All values below are estimates from a machine-learned model of what the named method would give, not calculations or measurements. Some random noise has been added.

The segregation energy (minimum dopant energy over interface sites minus its energy within the semiconductor) for the Al_Si substitutional defect in the interfacial region of Sc/Si(100) (remark: an idealized interface), according to ML-estimated r²SCAN, is -1.10 eV.
Modelling an extra Pt atom between lattice sites at the Si(100) face beneath a layer of GdSi<sub>2</sub> (remark: an idealized interface) with ML-estimated r²SCAN, one finds that the minimum segregation energy (interface minus semiconductor interior, at the most favourable site) is -3.24 eV.
For the relaxed work of adhesion of the Cu(111)-on-Li<sub>2</sub>SiO<sub>3</sub>(100) (lithium metasilicate structure) interface carrying S impurities at 4.0e14 cm⁻² (remark: this method failed a lab check: a work of adhesion's change between two substrates), ML-estimated r2SCAN+rVV10 yields 0.33 J/m2.
Using ML-estimated r2SCAN+rVV10, we find that the impurity-modified work of separation for Tl(0001)/Zr-ended Zr<sub>2</sub>SnC(0001) (211 MAX structure) with 10.2 H atoms per square nanometre between film and substrate (remark: this method has passed no lab check, and failed one on pairs that react) is 0.45 J/m2.
Note that the ML-estimated r²SCAN bulk-to-interface segregation energy for a single Se atom replacing Si at the Si(111) face beneath a layer of Ga (remark: an idealized interface) is -2.16 eV.
ML-estimated r²SCAN puts the work of adhesion (energy per area to part the interface into relaxed surfaces, leaving the impurity where the energy is lower) for Pd(111) on Y<sub>2</sub>SiO<sub>5</sub>(001) (X2 oxyorthosilicate structure) with 8.3 atoms/nm² of N where the two meet (remark: not checked against measurements) at about 0.1 J/m2.
